* Mg4PoSe3 (space group P-3m1), (0001) surface plane: ML-r2SCAN+rVV10 surface energy γ 0.53 J m-2
* thallium(I) metaborate (space group R-3c), (01-12) surface plane: ML-r2SCAN+rVV10 surface energy γ 0.27 J m-2
* H4In4WO4(SeO4)7 (space group Cm), (010) surface plane: ML-r2SCAN surface energy γ 0.53 J m-2
* La2Nd4Te6Se3 (space group P-1), (001) surface plane: ML-r2SCAN surface energy γ 0.44 J m-2
* LiScGe2O6 (space group C2/c), (100) surface plane: ML-r2SCAN+U surface energy γ 1.02 J m-2
* Pr3GaSi4 (space group P4/mbm), (201) surface plane: ML-r2SCAN surface energy γ 1.00 J m-2
* AcAl2 (space group P6/mmm), (21-30) surface plane: ML-r2SCAN+rVV10 surface energy γ 1.28 J m-2
* dimagnesium silicide (space group P4_2/mnm), (221) surface plane: ML-r2SCAN surface energy γ 0.82 J m-2
* Sr2MgAlN3 (space group P2_1/c), (110) surface plane: ML-r2SCAN surface energy γ 1.08 J m-2
* ThRuPt (space group Pnma), (210) surface: ML-r2SCAN surface energy γ 1.39 J m-2
* V2Be3Ge (space group R-3m), (01-12) surface plane: ML-r2SCAN surface energy γ 2.54 J m-2
* ScPt2In (space group P6_3/mmc), (10-12) surface plane: ML-r2SCAN+rVV10 surface energy γ 1.59 J m-2
* BaSrYBrO3 (space group Cm), (100) surface plane: ML-r2SCAN surface energy γ 0.53 J m-2
* Zn3In4S (space group R-3m), (01-18) surface plane: ML-r2SCAN+rVV10 surface energy γ 0.57 J m-2
* BaHfGeO5 (space group C2/c), (130) surface plane: ML-r2SCAN surface energy γ 1.14 J m-2
* NaTbS2 (space group R-3m), (10-14) surface plane: ML-r2SCAN surface energy γ 0.50 J m-2
* KNa3MoO5 (space group C2/m), (40-3) surface: ML-PBEsol surface energy γ 0.37 J m-2
* BaTe2O6 (space group P1), (110) surface plane: ML-r2SCAN+rVV10 surface energy γ 0.78 J m-2
* Sc3TiWN4 (space group P4/mmm), (100) surface: ML-r2SCAN surface energy γ 1.66 J m-2
* RbPbO(AsO4) (space group Pna2_1), (110) surface plane: ML-r2SCAN surface energy γ 0.53 J m-2
* Tl2SiO3 (space group Pnma), (102) surface plane: ML-r2SCAN+rVV10 surface energy γ 0.33 J m-2
* RuRh16Ga7 (space group Cm), (11-2) surface plane: ML-r2SCAN surface energy γ 1.98 J m-2
* Sr2Ba (space group Fm-3m), (111) surface plane: ML-r2SCAN surface energy γ 0.32 J m-2
* Bi5Se5S2 (space group C2/m), (11-1) surface plane: ML-r2SCAN surface energy γ 0.20 J m-2
* Zr3TiN4 (space group P-3m1), (01-11) surface: ML-r2SCAN surface energy γ 2.00 J m-2
* diniobium pentoxide (space group Pnma), (100) surface plane: ML-r2SCAN surface energy γ 0.55 J m-2
* Ba7Ge6 (space group Pnma), (010) surface plane: ML-r2SCAN surface energy γ 0.56 J m-2
* In2Si3 (space group Pmmn), (113) surface plane: ML-r2SCAN surface energy γ 0.73 J m-2
* GdFeNi2 (space group P6_3/mmc), (10-10) surface plane: ML-r2SCAN surface energy γ 1.72 J m-2
* Sc4Ru5Sb (space group C2/m), (100) surface plane: ML-r2SCAN surface energy γ 1.97 J m-2
* Zr5Si3S (space group P6_3/mcm), (10-11) surface plane: ML-r2SCAN surface energy γ 1.87 J m-2
* LaCo4Ge4 (space group I4/m), (100) surface plane: ML-r2SCAN surface energy γ 1.12 J m-2